Formula	Space group	System	Theory	Ionization energy [eV]
Cs₄Re₆(CN)₄S₉ (011̄) surface	P1̄, #2	from the bulk band edges	ML-DFT-HSE06	4.8
MgPtTeO₆ (101̄0) surface	P3̄1c, #163	from the bulk band edges	ML-DFT-r2SCAN	7.0
CoAl2F9	P-3m1	(01-11) surface, from the bulk band edges	ML-DFT-HSE06	12.0
SiS₂F₁₂ (213̄0) surface	P6̄, #174	from the bulk band edges	ML-DFT-HSE06	9.9
SrAlO(BO₃)	Pccn, #56	(012) surface plane, from the bulk band edges	ML-DFT-r2SCAN	7.0
GeIn₄S₈ (100) surface	F4̄3m, #216	from the bulk band edges	ML-DFT-r2SCAN	6.2
Zn₄SnGe₃O₁₂ (102) surface	P4/nmm, #129	from the bulk band edges	ML-DFT-HSE06	8.4
Al2GeO4Cl2	Pnma	(102) surface, from the bulk band edges	ML-DFT-r2SCAN	8.9
Pa₂AgCuO₆ (100) surface	P1̄, #2	from the bulk band edges	ML-DFT-HSE06	5.9
Mg₄Te₃Se (110) surface	Pm3̄m, #221	from the bulk band edges	ML-DFT-HSE06	5.2
Ca₂TiAl₂Si₃O₁₂(OH)	P2₁/m, #11	(101) surface plane, from the bulk band edges	ML-r²SCAN+U	4.8
Sr3HfO5	Pmc21	(010) surface, from the bulk band edges	ML-DFT-r2SCAN	4.0
KRb₇Cu₈Te₂₈W₈Se₄ (1̄11) surface	P1̄, #2	from the bulk band edges	ML-DFT-r2SCAN	4.6
Na5AlO4	Pbca	(010) surface, from the bulk band edges	ML-DFT-r2SCAN	3.7
RbYTe₂ (101̄4) surface	R3̄m, #166	from the bulk band edges	ML-r²SCAN+rVV10	4.6
La24Al7RhO48	Cm	(010) surface, from the bulk band edges	ML-DFT-r2SCAN	3.5
KMoO₂(AsO₄)	Pnma, #62	(001) surface plane, from the bulk band edges	ML-DFT-r2SCAN	7.5
CoS₂O₆F₂ (0001) surface	P3̄, #147	from the bulk band edges	ML-r²SCAN+U	7.7
Ruddlesden-Popper Ba₃Zr₂S₇ (001) surface	I4/mmm, #139	from the bulk band edges	ML-DFT-HSE06	4.8
Ba₃Sr₃As₄ (001) surface	Pmmm, #47	from the bulk band edges	ML-r²SCAN+rVV10	2.4
ZnSiSbP (100) surface	Cm, #8	from the bulk band edges	ML-DFT-HSE06	5.0
Ba₂CaWO₆ (310) surface	I4/m, #87	from the bulk band edges	ML-DFT-r2SCAN	6.0
CaMgInSiSb (011̄) surface	P1̄, #2	from the bulk band edges	ML-r²SCAN+rVV10	3.9
Cs₂CuBr₂Cl₂ (001) surface	Cmce, #64	from the bulk band edges	ML-r²SCAN+rVV10	6.1